# Learned estimates of DFT results for materials that may not exist (not calculations)

ML-r²SCAN+rVV10 with HSE06 band edges gives the PrH2(110)/SiC(110) [F-43m] interface (remark: this method failed a lab check; 4f levels left out) a Schottky barrier Φn of 0.52 eV.
ML-r²SCAN+rVV10 with HSE06 band edges predicts that the FeCo(110)/ZnTe(100) interface (remark: this method failed a lab check) has a Schottky barrier Φn of 1.62 eV.
ML-r²SCAN+rVV10 with HSE06 band edges predicts that P63/mmc PtSn(10-11) on R-3m KPrS2(10-14) (remark: this method failed a lab check; 4f levels left out) has a Schottky barrier Φn of 1.02 eV.
ML-r²SCAN+rVV10 with HSE06 band edges predicts that the PtSn2(111)/Ca4P2O(001) interface (remark: this method failed a lab check) has a Schottky barrier Φn of 0.87 eV.
ML-r²SCAN+rVV10 with HSE06 band edges gives the NbB(010)/BaSrTi2O6(100) [perovskite (110)] interface (remark: this method failed a lab check) a Schottky barrier Φn of 0.12 eV.
ML-r²SCAN+rVV10 with HSE06 band edges predicts that the TmTl(110)/Rb2O(110) interface, fit 3 (remark: this method failed a lab check; 4f levels left out) has a Schottky barrier Φn of 0.19 eV.
ML-r²SCAN+rVV10 with HSE06 band edges predicts that the Ni3S2(10-11)/NiO(100) interface (remark: this method failed a lab check) has a Schottky barrier Φn of 2.64 eV.
ML-r²SCAN+rVV10 with HSE06 band edges gives the δ-NbN(100)/TiO2(112) [I41/amd] interface (remark: this method failed a lab check) a Schottky barrier Φn of 0.17 eV.
ML-r²SCAN+rVV10 with HSE06 band edges predicts that P63/mmc MnAs(10-10) on I4/mmm Rb2HgO2(001) (remark: this method failed a lab check) has a Schottky barrier Φn of 2.66 eV.
ML-r²SCAN+rVV10 with HSE06 band edges predicts that P-6m2 WN(0001) on Fm-3m LiCl(100) (remark: this method failed a lab check) has a Schottky barrier Φn of 3.32 eV.
ML-r²SCAN+rVV10 with HSE06 band edges gives the Cu3Sn(001)/TiS3(001) interface (remark: this method failed a lab check) a Schottky barrier Φn of 0.25 eV.
ML-r²SCAN+rVV10 with HSE06 band edges predicts that the TiSi2(010) [Cmcm]/Y3Al5O12(110) interface (remark: this method failed a lab check) has a Schottky barrier Φn of 1.64 eV.
ML-r²SCAN+rVV10 with HSE06 band edges gives the Ti5Si4(001)/Li3As(0001) interface (remark: this method failed a lab check) a Schottky barrier Φn of 0.05 eV.
ML-r²SCAN+rVV10 with HSE06 band edges gives P6/mmm TaB2(10-12) on Pmc21 InGaN2(100) [wurtzite (11-20)] (remark: this method failed a lab check) a Schottky barrier Φn of -0.23 eV.
ML-r²SCAN+rVV10 with HSE06 band edges gives the Hf(10-11)/SiSe2(010) interface, fit 2 (remark: this method failed a lab check) a Schottky barrier Φn of 1.24 eV.
ML-r²SCAN+rVV10 with HSE06 band edges predicts that I41/amd YSi2(001) on R-3m B6O(01-12), fit 2 (remark: this method failed a lab check) has a Schottky barrier Φn of 1.00 eV.